monoclinic La2NiSi3 (Cm, no. 8)
functional: ML-DFT (r2SCAN)
predicted E_gap: 0.00 eV

cubic TaIrOsAu (F-43m, no. 216)
functional: ML-r2SCAN+rVV10
predicted E_gap: 0.00 eV